Rough figures, taken from calculations and perturbed at random

m-HfO$_{2}$, F-Mg pair (F$_\text{i}$–Mg$_\text{Hf}$)
functional: approximate DFT-HSE06
remark: Mg_Hf–F_i can rearrange into a lower defect; F_i can rearrange into a lower defect
association energy (positive if bound) for Fermi level in the middle of the gap: -0.47 eV